- LaYTe<sub>2</sub>Au<sub>2</sub>O<sub>2</sub> [C2, #5]: ML-r2SCAN+U estimated band-gap energy 1.28 eV
- In<sub>0.0625</sub>Al<sub>0.9375</sub>As<sub>0.5</sub>P<sub>0.5</sub>/In<sub>0.25</sub>Al<sub>0.75</sub>As<sub>0.5</sub>Sb<sub>0.5</sub> interface, coherently strained to (001)-oriented GaSb: ML-HSE06 with spin–orbit coupling (remark: this method failed a lab check) conduction band offset of In<sub>0.25</sub>Al<sub>0.75</sub>As<sub>0.5</sub>Sb<sub>0.5</sub> with respect to In<sub>0.0625</sub>Al<sub>0.9375</sub>As<sub>0.5</sub>P<sub>0.5</sub> 0.59 eV
- K<sub>4</sub>NaBe<sub>2</sub>Bi<sub>2</sub>Cl<sub>15</sub> [C2, #5]: ML-r2SCAN and r2SCAN+rVV10 electronic dielectric constant 2.90
- HoNi4As2 [P42/mnm], (310) surface: ML-RPBE energy of adsorption of OH (GGA-RPBE) -0.91 eV
- Mn<sub>3</sub>CoTe<sub>8</sub> [I4/mcm, #140]: ML-DFT-HSE06 estimated band-gap energy 0.00 eV
- Lu<sub>14</sub>ZrS<sub>7</sub>O<sub>30</sub>(111) slab [Fddd, #70]: ML-r2SCAN+rVV10 surface energy σ 1.16 J/m²
- CaTi<sub>2</sub>Zn<sub>3</sub>Fe<sub>3</sub>Ge(001) slab [I-4m2, #119]: ML-DFT-r2SCAN work function φ 2.55 eV
- Y<sub>2</sub>NiSe<sub>4</sub>(101) slab [Pnma, #62]: ML-r2SCAN+rVV10 ionisation energy 5.20 eV
- Ac<sub>2</sub>Ge<sub>2</sub>O<sub>7</sub> [P2<sub>1</sub>2<sub>1</sub>2<sub>1</sub>, #19], single O ↔ Ac site swap, charge: 0: ML-DFT-r2SCAN defect formation energy E<sub>form</sub> of a closely spaced antisite pair 8.70 eV
- CaY<sub>2</sub>O<sub>4</sub>(111) slab [Fd-3m, #227]: ML-DFT-PBEsol surface energy σ 1.48 J/m²
- SrCa<sub>2</sub>Pd<sub>2</sub> [C2/c, #15]: ML-DFT-r2SCAN electrical resistivity at 300 K 19.3 uOhm cm
- HfSe2 [C2/m], (31-2) surface: ML-r2SCAN+rVV10 surface energy σ 0.43 J/m²
- FeO (iron(II) oxide) [P4<sub>2</sub>/mmc, #131], (112) surface plane: ML-DFT-r2SCAN surface energy σ 0.78 J/m²
- LiCu2SbS4 [I-42m], at 300 K: ML-DFT-r2SCAN k<sub>L</sub> (no isotope scattering) 5.0 W m-1 K-1
- Ag<sub>8</sub>In<sub>8</sub>TeSe<sub>7</sub>S<sub>8</sub>(-111) slab [P1, #1]: ML-DFT-r2SCAN surface energy σ 0.37 J/m²
- Cu<sub>6</sub>Al<sub>6</sub>Si<sub>11</sub>Bi<sub>20</sub>Se<sub>4</sub> [P1, #1]: ML-DFT-HSE06 formation energy -0.03 eV/atom
- amorphous calcium oxide: ML-DFT-r2SCAN (remark: a learned potential made the glass) static k value 13.6
- Sb<sub>3</sub>Ir/ZrO<sub>2</sub> interface: ML-DFT-r2SCAN (remark: a learned potential made the glass) work of adhesion W<sub>ad</sub> for rigid separation 0.28 J/m²
- Ta<sub>5</sub>B<sub>6</sub> deposited on AlSb(001): ML-DFT-r2SCAN specific interfacial energy 1.63 J/m²
- RbCuPaTe<sub>3</sub>(001) slab [Cmcm, #63]: ML-r2SCAN+rVV10 ionisation energy 3.64 eV
- CsFeTe<sub>2</sub> [I-4m2, #119], single Te ↔ Fe site swap, charge: 0: ML-DFT-r2SCAN defect formation energy E<sub>form</sub> of a closely spaced antisite pair 3.19 eV
- amorphous Sb10S90: ML-r2SCAN+rVV10 (remark: a learned potential made the glass) Young's modulus 11.4 GPa
- β-In0.25Ga1.75O3/β-Al0.75Ga1.25O3 on β-Al1.5In0.25Ga0.25O3(010): an ML model of a dielectric-dependent hybrid with spin–orbit coupling (remark: this method failed a lab check) valence band offset of β-In<sub>0.25</sub>Ga<sub>1.75</sub>O<sub>3</sub> with respect to β-Al<sub>0.75</sub>Ga<sub>1.25</sub>O<sub>3</sub> -0.01 eV
- ZrCu<sub>5</sub> deposited on In<sub>2</sub>AsP(110): ML-DFT-r2SCAN specific interfacial energy 0.43 J/m²